Estimates for ideal, clean interfaces

compound, method, remark, W_sep [J m-2]
P6₃/mmc Re(10-10) grown on P-6m2 TaN(10-10), ML-estimated r2SCAN+rVV10, -, 3.65
P6/mmm YCu₅(10-10) grown on Fm-3m Li₂Se(111), ML-estimated r2SCAN+rVV10, this method failed a lab check: work of separation, 0.78
Im-3m Na(110) grown on I4/mmm NbGa₃(101), ML-estimated r2SCAN+rVV10, -, 1.41
Cr(110) on CoSi(110) (FeSi structure), ML-estimated r2SCAN+rVV10, "this method has passed no lab check, and failed one on pairs that react", 3.72
Pm-3m CsPbF₃(100) grown on I-42m Zr₃GeO₈(001), ML-estimated r2SCAN+rVV10, -, 1
P6₃/mmc Be(0001) grown on Fm-3m LuS(100), ML-estimated r2SCAN+rVV10, -, 2.14
P-6m2 InSe(0001) on P-3m1 MgBr2(0001), ML-estimated r2SCAN+rVV10, -, 0.17
Fm-3m Ac(111) grown on Fd-3m ScNi₂(111), ML-estimated r2SCAN+rVV10, -, 2.91
Fm-3m ThN(100) grown on Pm-3m TbHg(110), ML-estimated r2SCAN+rVV10, -, 2.07
P42/mnm RuO2(101) on P63/mmc Sr(0001), ML-estimated r2SCAN+rVV10, -, 2.88
Pm-3m TiRu(100) grown on I4/mmm Gd₂BiO₂(103), ML-estimated r2SCAN+rVV10, -, 2.75
I4/m Ti4O5(100) on Im-3m Mo(110), ML-estimated r2SCAN+rVV10, -, 3.46
R-3 Pd₂₀Te₇(11-20) grown on Pnma Ni₂Ge(100), ML-estimated r2SCAN+rVV10, -, 2.56
Pnnm Ti2Se(010) on F-43m BAs(111)B, ML-estimated r2SCAN+rVV10, this method failed a lab check: work of separation, 2.54
Pnma CaZrO₃(010) grown on Fm-3m TbN(100), ML-estimated r2SCAN+rVV10, -, 1.66
interface between Ir(001) and ζ-Fe2N-structured Mo₂C(111), ML-estimated r2SCAN+rVV10, "this method has passed no lab check, and failed one on pairs that react", 4.63
P21/c MoO2(10-1) on P-421c Pd4Se(110), ML-estimated r2SCAN+rVV10, -, 1.55
Pm-3m BaMoO₃(110) grown on Cmc2₁ Sr₂Nb₂O₇(010), ML-estimated r2SCAN+rVV10, this method failed a lab check: work of separation, 1.11
Cmcm ZrSi(010) grown on Fm-3m Cs₂ZrCl₆(100), ML-estimated r2SCAN+rVV10, this method failed a lab check: work of separation, 0.25
Cmce Ga(111) grown on I4₁md NbAs(101), ML-estimated r2SCAN+rVV10, -, 2.25
P6/mmm AlB₂(10-12) grown on P2₁3 CoSi(100), ML-estimated r2SCAN+rVV10, -, 2.92
Pmn2₁ Ag₃PSe₄(110) grown on Pmn2₁ AgCd₂GaS₄(110), ML-estimated r2SCAN+rVV10, -, 0.58
interface between Ca(001) and cubic perovskite-structured KTaO₃(110), ML-estimated r2SCAN+rVV10, this method failed a lab check: a work of adhesion's change between two substrates, 1.44
R-3m RbYS₂(10-14) grown on P3₁21 AlPO₄(10-10), ML-estimated r2SCAN+rVV10, -, 0.48